Crystal	Symmetry	Theory	r2SCAN band gap with spin-orbit coupling [eV]
BiGaTeO6	P-31c	ML-r2SCAN + SOC	2.4